# Properties predicted by machine learning for possibly hypothetical materials (not first-principles results)

We ran ML-r2SCAN on IrMnP$_2$Y [No. 119] and found that its ε″ (interband, 2 eV) is 15.6. When Au$_4$Co$_5$Sn$_{15}$ [No. 65] is calculated with ML-r2SCAN, the ε″ (interband, 2 eV) is 29.6. We ran ML-r2SCAN on FeHf$_2$Li [No. 123] and found that its ε″ (interband, 2 eV) is 18.2. When CLaMo$_2$Si$_2$Ta [No. 8] is calculated with ML-r2SCAN, the ε″ (interband, 2 eV) is 22.0. We ran ML-r2SCAN on AlGa$_4$Sr$_2$Zn$_3$ [No. 115] and found that its ε″ (interband, 2 eV) is 21.0. When Fe$_5$LaTa$_2$ [No. 71] is calculated with ML-r2SCAN, the ε″ (interband, 2 eV) is 25.1. When CuGaZr [No. 216] is calculated with ML-r2SCAN, the ε″ (interband, 2 eV) is 23.2. When Al$_7$IrY$_2$ [No. 99] is calculated with ML-r2SCAN, the ε″ (interband, 2 eV) is 28.1. We ran ML-r2SCAN on Y2RhNi [Amm2] and found that its ε″ (interband, 2 eV) is 23.2. When HfIr$_5$Rh$_5$Si$_2$Zr [No. 123] is calculated with ML-r2SCAN, the ε″ (interband, 2 eV) is 24.1. We ran ML-r2SCAN on InCu3IrPd2 [I4/mmm] and found that its ε″ (interband, 2 eV) is 19.5. We ran ML-r2SCAN on As$_2$C$_3$Cu$_3$Ti$_8$ [No. 164] and found that its ε″ (interband, 2 eV) is 16.3. When Dy3Au3Al8 [Immm] is calculated with ML-r2SCAN, the ε″ (interband, 2 eV) is 28.9. When Mg2InAs [Cm] is calculated with ML-r2SCAN, the ε″ (interband, 2 eV) is 15.6. We ran ML-r2SCAN+rVV10 on Sc5La4Te [Immm] and found that its ε″ (interband, 2 eV) is 18.5. We ran ML-r2SCAN on AlGe$_2$La$_4$ [No. 12] and found that its ε″ (interband, 2 eV) is 19.1.